These calculated values have been blurred a little, so none is exact.

Approximate DFT-r2SCAN predicts the migration energy (E_m) for three-dimensional transport for Se migration by the vacancy mechanism in ZnTe (F-43m, zinc-blende, on Te's site, paired with a vacancy of Te, charge 0) to be 1.45 eV.
The table lists the approximate DFT-HSE06 highest transition state energy for dopant hopping for C migration by the vacancy mechanism in TiO2 (P42/mnm, rutile, on O's site, paired with a vacancy of O, charge 0) (remark: The test that the top is a first-order saddle didn't settle) as 1.46 eV.
The approximate DFT-HSE06 data give the E_bind (Fermi level at the host's own trapped hole's level, > 0 is attractive) for Al incorporated on the Ti sublattice neighboring Nb incorporated on the Ti sublattice (AlTi–NbTi) in anatase titanium dioxide (remark: the host may rearrange around Al_Ti–Nb_Ti(+2); the host may rearrange around Al_Ti(+1)) as 0.3 eV.
The Schottky barrier Φ_n for a CrB-type NiB (110) contact to TiO2 (101) [I4_1/amd] (remark: this method failed a lab check: a barrier's change between two metals on one substrate), according to approximate r2SCAN+rVV10 with HSE06 band edges, is 0.26 eV.
Checked the approximate DFT-r2SCAN impurity energy in bulk germanium relative to bulk silicon for In in place of Ge or Si at the interface of Ge on Si(111) (1.95×10¹⁴ per cm²) and got about -0.40 eV.
The migration energy (E_m) for three-dimensional transport that approximate DFT-r2SCAN assigns to F_i diffusion in magnesium oxide (Fm-3m, No. 225, rock-salt, singly positive) (remark: At the highest saddle the closed shell isn't the lowest electronic state) is about 2.15 eV.
Here the E_bind (neutral defects, > 0 is attractive) for a vacancy on the Mo sublattice neighboring interstitial H (V_Mo–H_i) in molybdenite (molybdenum disulfide) (P6_3/mmc, No. 194) is given by approximate DFT-HSE06 as about 2.2 eV.
We consider the Ti–vacancy pair moving on the Ge sublattice in germanium dioxide (P4_2/mnm, No. 136, rutile, net charge -4), for which the approximate DFT-HSE06 E_m along [0 0 1] is 3.7 eV.
Next is Al incorporated on the Si sublattice neighboring a vacancy on the O sublattice (AlSi–VO) in hafnium silicate (I4_1/amd, No. 141), where approximate DFT-r2SCAN puts the ε(2+/+) − E_v at -0.9 eV.
With exchange and correlation described by approximate r2SCAN+rVV10 with HSE06 band edges, the conduction band offset of BiI3 with respect to PtSTe for BiI3 on PtSTe is about -0.74 eV.
Result for Cl on O's site next to Ge on Al's site in α-Al2O3 (R-3c), approximate PBE0 level, E_bind (Cl_O• + Ge_Al• -> (Cl_O-Ge_Al)••, > 0 is attractive): -0.80 eV.
According to approximate DFT-r2SCAN, the migration energy (E_m) for three-dimensional transport for B_i diffusion in aluminum arsenide (F-43m, No. 216, zinc-blende, singly positive) equals about 0.13 eV.
The entry for Sc incorporated on the Hf sublattice neighboring Ta incorporated on the Hf sublattice (ScHf–TaHf) in hafnium oxide (Pca2_1, No. 29) (remark: some electrons of Sc_Hf–Ta_Hf(-4) may be the host's own; some electrons of Ta_Hf(-3) may be the host's own) records the approximate DFT-HSE06 E_bind (Sc_Hf′ + Ta_Hf′′′ -> (Sc_Hf-Ta_Hf)′′′′, > 0 is attractive) as -0.52 eV.
In this work, the average segregation energy per defect for a Σ3(112) grain boundary in Cu with O in hole 1 and O in hole 2 and O for its tight atom at the approximate r2SCAN (VASP, on a learned potential's structure, cutoff ev: 450, mesh ang: 32) level is about -1.2 eV.
The approximate DFT-HSE06 value of the migration energy (E_m) for three-dimensional transport for Na migration by the interstitial mechanism in Ge (Fd-3m, diamond-cubic, charge +1) is about 1.3 eV.
System: In incorporated on the Hf sublattice neighboring In incorporated on the Hf sublattice (InHf–InHf) in monoclinic hafnium oxide; functional: approximate DFT-HSE06; E_bind (neutral defects, > 0 is attractive): about 1.0 eV.
